Estimates for ideal, clean interfaces

Calculations on Ta<sub>4</sub>N<sub>5</sub>(001) [I4/m] on top of PdTe<sub>2</sub>(0001) [P-3m1] with estimated r2SCAN+rVV10 yield a work of separation per unit area of 1.29 J/m2.